ML-r²SCAN+rVV10 with HSE06 band edges gives a film of I-42d ZnSnAs2 (100) on Pm-3m CsCl (110), lattice match 2 a valence offset (film less substrate) of 3.0 eV.
ML-r²SCAN+rVV10 with HSE06 band edges predicts that a film of Fm-3m ZrO2 (111) on Cm InGa3N4 (010) [wurtzite (11-20)] has a valence offset (film less substrate) of -1.6 eV.
ML-r²SCAN+rVV10 with HSE06 band edges gives a film of Fm-3m Cs2SnCl6 (100) on Pm-3m K3TbO (110) (remark: 4f levels left out) a valence offset (film less substrate) of -3.2 eV.
ML-r²SCAN+rVV10 with HSE06 band edges predicts that a film of P63mc AlN (10-10) on I4/mmm Ba2ZrS4 (001) has a valence offset (film less substrate) of -0.4 eV.
ML-r²SCAN+rVV10 with HSE06 band edges predicts that a film of Pnma GeS (100) on P63/mmc ScAl3C3 (0001) has a valence offset (film less substrate) of -1.2 eV.
ML-r²SCAN+rVV10 with HSE06 band edges gives a film of Pnma CaSc2O4 (100) on F-43m AlSb (110) a valence offset (film less substrate) of -2.5 eV.
ML-r²SCAN+rVV10 with HSE06 band edges predicts that a film of Pna21 CdP2 (100) on Pbca ZnAs (010) has a valence offset (film less substrate) of -0.6 eV.
ML-r²SCAN+rVV10 with HSE06 band edges gives a film of P63mc CdSe (10-10) on P21/c La2SiO5 (10-1) a valence offset (film less substrate) of 1.7 eV.
ML-r²SCAN+rVV10 with HSE06 band edges gives Pnma ThS2(100) on Fd-3m Ge(100) a valence offset (film less substrate) of -1.6 eV.
ML-r²SCAN+rVV10 with HSE06 band edges gives a film of Fm-3m K2O (111) on Fm-3m LiBr (110), lattice match 3 a valence offset (film less substrate) of 4.4 eV.
ML-r²SCAN+rVV10 with HSE06 band edges gives a film of I-42d CuInSe2 (101) on P63/mmc MoTe2 (0001) a valence offset (film less substrate) of -0.3 eV.
ML-r²SCAN+rVV10 with HSE06 band edges predicts that a film of Fm-3m Cs2TeBr6 (111) on Fddd Sc2Se3 (001) has a valence offset (film less substrate) of -1.7 eV.
ML-r²SCAN+rVV10 with HSE06 band edges predicts that a film of Fm-3m NaBr (100) on P6/mmm Li3N (10-10) has a valence offset (film less substrate) of -3.6 eV.
ML-r²SCAN+rVV10 with HSE06 band edges predicts that Fm-3m Mg2Ge(110) on P-43m Cu3TaSe4(110) has a valence offset (film less substrate) of 1.5 eV.
ML-r²SCAN+rVV10 with HSE06 band edges predicts that P4/nmm NdSF(001) on P63/mmc YCuO2(11-20) (remark: 4f levels left out) has a valence offset (film less substrate) of -0.6 eV.
ML-r²SCAN+rVV10 with HSE06 band edges predicts that a film of I4/mmm Ca4P2O (110) on Pnma Sb2Se3 (100) has a valence offset (film less substrate) of 0.9 eV.